Surrogate-model predictions

## Be(0001) on PdSi(111) (MnP structure)
ML-estimated r2SCAN+rVV10 results
remark: this method has passed no lab check, and failed one on pairs that react
reversible work per unit area to separate the interface into two free surfaces: 2.34 J/m2

## TiO(001) with a Nb(110) overlayer
ML-estimated r2SCAN+rVV10 results
work per unit area to separate the interface into two free surfaces: 2.82 J/m2

## I41/amd YSi2(001) on Fm-3m Co2MnGa(100)
ML-estimated r2SCAN+rVV10 results
work per unit area to separate the interface into two free surfaces: 4.81 J/m2

## Pm-3m Ni3Si(111) on Fddd TiGe2(001)
ML-estimated r2SCAN+rVV10 results
work per unit area to separate the interface into two free surfaces: 4 J/m2

## AlN(10-10) with a Mo<sub>5</sub>Si<sub>3</sub>(100) overlayer
ML-estimated r2SCAN+rVV10 results
remark: this method failed a lab check: work of separation
work per unit area to separate the interface into two free surfaces: 2.55 J/m2

## R-3m Ti8C5(01-12) on Fm-3m Pt(100)
ML-estimated r2SCAN+rVV10 results
work per unit area to separate the interface into two free surfaces: 4.85 J/m2

## VTc(100) with a Co<sub>2</sub>MnSi(110) overlayer
ML-estimated r2SCAN+rVV10 results
work per unit area to separate the interface into two free surfaces: 4.79 J/m2

## ScPdSb(100) with a NbRu(110) overlayer
ML-estimated r2SCAN+rVV10 results
remark: this method failed a lab check: work of separation
work per unit area to separate the interface into two free surfaces: 2.75 J/m2

## P4/nmm CuMnAs(100) on C2/m Ga2O3(100)
ML-estimated r2SCAN+rVV10 results
remark: this method failed a lab check: work of separation
work per unit area to separate the interface into two free surfaces: 0.82 J/m2

## InSe(0001) (P6<sub>3</sub>/mmc) with a Be<sub>2</sub>C(111) overlayer
ML-estimated r2SCAN+rVV10 results
work per unit area to separate the interface into two free surfaces: 0.32 J/m2

## YZn(100) with a Nb<sub>3</sub>B<sub>2</sub>(100) overlayer
ML-estimated r2SCAN+rVV10 results
work per unit area to separate the interface into two free surfaces: 3.29 J/m2

## Ca<sub>2</sub>Si(100) with a Rb<sub>2</sub>PtS<sub>2</sub>(001) overlayer
ML-estimated r2SCAN+rVV10 results
work per unit area to separate the interface into two free surfaces: 0.73 J/m2

## Fm-3m K2S(111) on Fm-3m RaF2(111)
ML-estimated r2SCAN+rVV10 results
work per unit area to separate the interface into two free surfaces: 0.31 J/m2

## PbO(100) with a Ti<sub>2</sub>GaN(0001) overlayer
ML-estimated r2SCAN+rVV10 results
remark: this method failed a lab check: work of separation
work per unit area to separate the interface into two free surfaces: 1.04 J/m2

## Ag(001) in contact with Si-terminated W5Si3-type W<sub>5</sub>Si<sub>3</sub>(110)
ML-estimated r2SCAN+rVV10 results
remark: this method has passed no lab check, and failed one on pairs that react
reversible work per unit area to separate the interface into two free surfaces: 2.02 J/m2

## P4/mmm PdHg(111) on Fm-3m Al(110)
ML-estimated r2SCAN+rVV10 results
work per unit area to separate the interface into two free surfaces: 3.25 J/m2